Surrogate-model predictions

At the surrogate r2SCAN+rVV10 level, Pm-3m YbHg(100) on P42/mcm AgTaF6(110) (remark: this method failed a lab check: work of separation) shows a work of separation of 2.19 J/m².

According to surrogate r2SCAN+rVV10, Cmcm CrB(010) on P42/mnm MgF2(100) (remark: this method failed a lab check: work of separation) has a work of separation of 0.66 J/m².

According to surrogate r2SCAN+rVV10, the LaZn (110) [Pm$\bar{3}$m]/Nb (100) [Im$\bar{3}$m] interface has a work of separation of 2.79 J/m².

At the surrogate r2SCAN+rVV10 level, the AlB$_2$ (0001) [P6/mmm]/SrTa$_2$O$_6$ (001) [Pnma] interface (remark: this method failed a lab check: work of separation) shows a work of separation of 1.24 J/m².

According to surrogate r2SCAN+rVV10, the BaAg$_2$ (011) [Imma]/Na (111) [Im$\bar{3}$m] interface has a work of separation of 0.62 J/m².

At the surrogate r2SCAN+rVV10 level, the KI (110) [Fm$\bar{3}$m]/BaMgF$_4$ (010) [Cmc2$_1$] interface shows a work of separation of 0.35 J/m².

According to surrogate r2SCAN+rVV10, the InPS$_4$ (100) [I$\bar{4}$]/RbTbSe$_2$ (10$\bar{1}$4) [R$\bar{3}$m] interface has a work of separation of 0.3 J/m².

At the surrogate r2SCAN+rVV10 level, the TaN (11$\bar{2}$0) [P$\bar{6}$m2]/TiSi (110) [Pnma] interface shows a work of separation of 3.25 J/m².

According to surrogate r2SCAN+rVV10, the ZrSi$_2$ (001) [Cmcm]/NbN (10$\bar{1}$0) [P$\bar{6}$m2] interface has a work of separation of 2.39 J/m².

At the surrogate r2SCAN+rVV10 level, the ScSi (010) [Cmcm]/Nb (111) [Im$\bar{3}$m] interface shows a work of separation of 3.04 J/m².

According to surrogate r2SCAN+rVV10, the Ba$_2$TiO$_4$ (10$\bar{1}$) [P2$_1$/c]/Bi$_2$Sn$_2$O$_7$ (110) [Fd$\bar{3}$m] interface has a work of separation of 1 J/m².

At the surrogate r2SCAN+rVV10 level, the TaTe$_4$ (100) [P4/mcc]/KZnF$_3$ (110) [Pm$\bar{3}$m] interface (remark: this method failed a lab check: work of separation) shows a work of separation of 0.27 J/m².

According to surrogate r2SCAN+rVV10, the CuAl (001) [C2/m]/SrHCl (001) [P4/nmm] interface (remark: this method failed a lab check: work of separation) has a work of separation of 0.45 J/m².

At the surrogate r2SCAN+rVV10 level, P63/mmc Pt2Si3(0001) on Pm-3m ZrRu(111) shows a work of separation of 4.1 J/m².

At the surrogate r2SCAN+rVV10 level, the La$_{10}$Si$_8$O$_3$ (10$\bar{1}$0) [P6/mmm]/LaCd (111) [Pm$\bar{3}$m] interface shows a work of separation of 1.74 J/m².

At the surrogate r2SCAN+rVV10 level, P6222 TaGe2(0001) on Fm-3m KCl(110) (remark: this method failed a lab check: work of separation) shows a work of separation of 0.63 J/m².

According to surrogate r2SCAN+rVV10, the RhTe (10$\bar{1}$0) [P6$_3$/mmc]/MgAl$_2$O$_4$ (110) [Fd$\bar{3}$m] interface (remark: this method failed a lab check: work of separation) has a work of separation of 0.67 J/m².

At the surrogate r2SCAN+rVV10 level, the YH$_2$ (111) [Fm$\bar{3}$m]/Ir$_2$P (110) [Fm$\bar{3}$m] interface shows a work of separation of 2.75 J/m².

At the surrogate r2SCAN+rVV10 level, the Al (111) [Fm$\bar{3}$m]/AgCl (100) [Fm$\bar{3}$m] interface (remark: this method failed a lab check: work of separation) shows a work of separation of 0.97 J/m².

According to surrogate r2SCAN+rVV10, the Ti$_4$O$_5$ (100) [I4/m]/AgInTe$_2$ (001) [I$\bar{4}$2d] interface (remark: this method failed a lab check: work of separation) has a work of separation of 1.74 J/m².

According to surrogate r2SCAN+rVV10, the MgRh$_2$O$_4$ (110) [Fd$\bar{3}$m]/SnF$_3$ (110) [Fm$\bar{3}$m] interface has a work of separation of 2.49 J/m².

According to surrogate r2SCAN+rVV10, the Ba$_3$In$_2$O$_6$ (001) [I4/mmm]/CdTe (100) [F$\bar{4}$3m] interface has a work of separation of 0.54 J/m².

At the surrogate r2SCAN+rVV10 level, the Cr$_5$B$_3$ (001) [I4/mcm]/ZnAl$_2$Se$_4$ (100) [I$\bar{4}$] interface (remark: this method failed a lab check: work of separation) shows a work of separation of 2.18 J/m².

According to surrogate r2SCAN+rVV10, the Na (100) [Im$\bar{3}$m]/TcP$_3$ (100) [Pnma] interface (remark: this method failed a lab check: work of separation) has a work of separation of 1.12 J/m².